Estimates for ideal, clean interfaces

trigonal ZrS2(0001) on a trigonal BaMg2Bi2(0001) substrate
functional: ML-predicted r²SCAN+rVV10
work of separation (WoS): 0.5 J/m^2

cubic ZnTe(100) on a chalcopyrite MgGeAs2(001) substrate
functional: ML-predicted r²SCAN+rVV10
work of separation (WoS): 1.38 J/m^2

PbFCl-type LaSF(001) on a rhombohedral NaErS2(10-14) substrate
functional: ML-predicted r²SCAN+rVV10
work of separation (WoS): 1.02 J/m^2

Fm-3m YB12(110) on F-43m BeSe(110)
functional: ML-predicted r²SCAN+rVV10
remark: this method failed a lab check: work of separation
work of separation (WoS): 1.65 J/m^2

L12-ordered CuAu3(111) on a hexagonal Mg(0001) substrate
functional: ML-predicted r²SCAN+rVV10
work of separation (WoS): 2.43 J/m^2

tetragonal CuInSe2(101) on an inverse perovskite K3AuO(110) substrate
functional: ML-predicted r²SCAN+rVV10
work of separation (WoS): 0.45 J/m^2

cubic YNiBi(110) on a cubic ZnSe2(110) substrate
functional: ML-predicted r²SCAN+rVV10
work of separation (WoS): 2.22 J/m^2

Pm-3m SrTl(111) on Fm-3m Rb2Se(111)
functional: ML-predicted r²SCAN+rVV10
remark: this method failed a lab check: work of separation
work of separation (WoS): 0.68 J/m^2

P6/mmm ThIr5(0001) on Fm-3m PtIn2(111)
functional: ML-predicted r²SCAN+rVV10
work of separation (WoS): 3.09 J/m^2

Fm-3m Rh(100) on I41/a BaMoO4(101)
functional: ML-predicted r²SCAN+rVV10
remark: this method failed a lab check: work of separation
work of separation (WoS): 0.88 J/m^2

Co(0001) on top of ReB2(11−20) (rhenium diboride type)
functional: ML-predicted r²SCAN+rVV10
remark: this method has passed no lab check, and failed one on pairs that react
interfacial cleavage energy: 4.61 J/m^2

α-Ti3SiC2(10-12) on a cubic LaMg(100) substrate
functional: ML-predicted r²SCAN+rVV10
work of separation (WoS): 2.51 J/m^2

tetragonal Mo2N(101) on an orthorhombic BaAu2P4(001) substrate
functional: ML-predicted r²SCAN+rVV10
remark: this method failed a lab check: work of separation
work of separation (WoS): 3.69 J/m^2

rhombohedral CuAlO2(01-12) on a tetragonal ZnGa2Te4(100) substrate
functional: ML-predicted r²SCAN+rVV10
work of separation (WoS): 0.33 J/m^2

Pm-3m SmRh(111) on Pm-3m TmAu(111)
functional: ML-predicted r²SCAN+rVV10
work of separation (WoS): 3.41 J/m^2

Ba(110) on top of PbWO4(001) (scheelite type)
functional: ML-predicted r²SCAN+rVV10
remark: this method failed a lab check: a work of adhesion's change between two substrates
interfacial cleavage energy: 1.26 J/m^2

Zn(0001) on top of YB-terminated YB2(11−21) (aluminium diboride type)
functional: ML-predicted r²SCAN+rVV10
remark: this method has passed no lab check, and failed one on pairs that react
interfacial cleavage energy: 1.81 J/m^2

face-centered cubic Rh(111) on a trigonal CdAs2O6(10-12) substrate
functional: ML-predicted r²SCAN+rVV10
remark: this method failed a lab check: work of separation
work of separation (WoS): 1.59 J/m^2

P4/mmm CoPt(001) on Pnma MoGe2(101)
functional: ML-predicted r²SCAN+rVV10
work of separation (WoS): 3.75 J/m^2

β-Co(100) on a hexagonal MoN(10-10) substrate
functional: ML-predicted r²SCAN+rVV10
work of separation (WoS): 3.97 J/m^2

hexagonal Co(0001) on a cubic TiW(111) [bcc (111)] substrate
functional: ML-predicted r²SCAN+rVV10
work of separation (WoS): 4.09 J/m^2

hexagonal AlB2(0001) on a cubic LiCl(100) substrate
functional: ML-predicted r²SCAN+rVV10
remark: this method failed a lab check: work of separation
work of separation (WoS): 0.22 J/m^2

P63/mmc CuS(0001) on Pm-3m MgPd(111)
functional: ML-predicted r²SCAN+rVV10
work of separation (WoS): 1.99 J/m^2

C11b TaNi2(112) on a hexagonal ZrNi3(0001) substrate
functional: ML-predicted r²SCAN+rVV10
work of separation (WoS): 4.21 J/m^2